Surrogate-model predictions

We ran estimated r2SCAN+rVV10 on Tm$_{2}$O$_{2}$S(0001) covered by Ti$_{3}$Se$_{4}$(10-10) (remark: this method failed a lab check: work of separation) and found that its work of separation W$_{sep}$ is 1.43 J/m².
We ran estimated r2SCAN+rVV10 on ZrN(100) covered by TiAlN$_{2}$(001) [rock salt (100)] and found that its work of separation W$_{sep}$ is 1.58 J/m².
When MgTe(10-10) covered by ZrN(100) is calculated with estimated r2SCAN+rVV10 (remark: this method failed a lab check: work of separation), the work of separation W$_{sep}$ is 0.72 J/m².
We ran estimated r2SCAN+rVV10 on LaInO$_{3}$(001) covered by Li$_{2}$S(110) and found that its work of separation W$_{sep}$ is 1.31 J/m².
We ran estimated r2SCAN+rVV10 on Fm-3m YH2(110) on P-31m PbSb2O6(10-11) (remark: this method failed a lab check: work of separation) and found that its work of separation W$_{sep}$ is 2.57 J/m².
When SrAg$_{5}$(0001) covered by AuSn$_{4}$(001) is calculated with estimated r2SCAN+rVV10, the work of separation W$_{sep}$ is 1.46 J/m².
When NaI(110) covered by YbIn(110) is calculated with estimated r2SCAN+rVV10 (remark: this method failed a lab check: work of separation), the work of separation W$_{sep}$ is 0.61 J/m².
We ran estimated r2SCAN+rVV10 on Ni$_{3}$Si(100) covered by NiGe(001) and found that its work of separation W$_{sep}$ is 3.92 J/m².
When TaBO$_{4}$(110) covered by LiBr(100) is calculated with estimated r2SCAN+rVV10, the work of separation W$_{sep}$ is 0.51 J/m².
When LuNbO$_{4}$(110) covered by LiPb(10-11) is calculated with estimated r2SCAN+rVV10 (remark: this method failed a lab check: work of separation), the work of separation W$_{sep}$ is 1.38 J/m².
We ran estimated r2SCAN+rVV10 on Hf(10-10) covered by Ru$_{2}$B$_{3}$(10-12) and found that its work of separation W$_{sep}$ is 5.38 J/m².
We ran estimated r2SCAN+rVV10 on Fm-3m PaN(100) on I41/amd GdVO4(110) (remark: this method failed a lab check: work of separation) and found that its work of separation W$_{sep}$ is 1.9 J/m².
We ran estimated r2SCAN+rVV10 on F-43m ScNiBi(110) on Fmmm Rb2P3(111) and found that its work of separation W$_{sep}$ is 1.14 J/m².
When P4/mmm CoPt(100) on P42/mnm V8N(100) is calculated with estimated r2SCAN+rVV10, the work of separation W$_{sep}$ is 5.37 J/m².
When InSb(100) covered by Ti$_{3}$InN(100) is calculated with estimated r2SCAN+rVV10 (remark: this method failed a lab check: work of separation), the work of separation W$_{sep}$ is 2.11 J/m².
When Ni$_{3}$N(0001) covered by Fe(111) is calculated with estimated r2SCAN+rVV10, the work of separation W$_{sep}$ is 4.04 J/m².
When ZrW$_{2}$(100) covered by PdSi(011) is calculated with estimated r2SCAN+rVV10, the work of separation W$_{sep}$ is 4.52 J/m².
When I4/mmm NbGa3(101) on Fm-3m Ag(111) is calculated with estimated r2SCAN+rVV10, the work of separation W$_{sep}$ is 2.35 J/m².
When Ru(0001) bonded to CaTiO$_{3}$(100) is calculated with estimated r2SCAN+rVV10 (remark: this method failed a lab check: a work of adhesion's change between two substrates), the work of separation W$_{sep}$ is 1.2 J/m².
When NbSb$_{2}$(10-1) covered by YRh$_{2}$(100) is calculated with estimated r2SCAN+rVV10, the work of separation W$_{sep}$ is 2.34 J/m².
When ZrGeO$_{4}$(112) covered by α-W(110) is calculated with estimated r2SCAN+rVV10 (remark: this method failed a lab check: work of separation), the work of separation W$_{sep}$ is 2.66 J/m².
We ran estimated r2SCAN+rVV10 on HfGeO$_{4}$(001) covered by Ta(100) (remark: this method failed a lab check: work of separation) and found that its work of separation W$_{sep}$ is 2.87 J/m².
We ran estimated r2SCAN+rVV10 on Sb(0001) on Sn-ended Zr2SnC(0001) (211 MAX structure) (remark: this method has passed no lab check, and failed one on pairs that react) and found that its work of separation W$_{sep}$ is 0.81 J/m².
When orthorhombic BaTiO$_{3}$(100) covered by Ir(110) is calculated with estimated r2SCAN+rVV10 (remark: this method failed a lab check: work of separation), the work of separation W$_{sep}$ is 2.2 J/m².
We ran estimated r2SCAN+rVV10 on ZnO(0001)A covered by YH$_{2}$(111) (remark: this method failed a lab check: work of separation) and found that its work of separation W$_{sep}$ is 2.96 J/m².
When TiS$_{3}$(10-1) covered by ZrRh$_{3}$(110) is calculated with estimated r2SCAN+rVV10 (remark: this method failed a lab check: work of separation), the work of separation W$_{sep}$ is 3.17 J/m².
When β-W(111) covered by Pt$_{2}$Ge$_{3}$(100) is calculated with estimated r2SCAN+rVV10, the work of separation W$_{sep}$ is 4.95 J/m².
We ran estimated r2SCAN+rVV10 on ZnSe(100) covered by Nb$_{3}$Te$_{4}$(10-10) (remark: this method failed a lab check: work of separation) and found that its work of separation W$_{sep}$ is 0.77 J/m².
When FeF$_{2}$(101) covered by FePt(101) is calculated with estimated r2SCAN+rVV10 (remark: this method failed a lab check: work of separation), the work of separation W$_{sep}$ is 1.38 J/m².
When P63/mcm Sc5Si3(0001) on Fm-3m Ir(111) is calculated with estimated r2SCAN+rVV10, the work of separation W$_{sep}$ is 4.62 J/m².
When NiAl(110) bonded to WSi$_{2}$(110) is calculated with estimated r2SCAN+rVV10 (remark: this method has passed no lab check, and failed one on pairs that react), the work of separation W$_{sep}$ is 3.42 J/m².
When Ca(001) bonded to Nb$_{2}$C(0001) is calculated with estimated r2SCAN+rVV10 (remark: this method has passed no lab check, and failed one on pairs that react), the work of separation W$_{sep}$ is 2.23 J/m².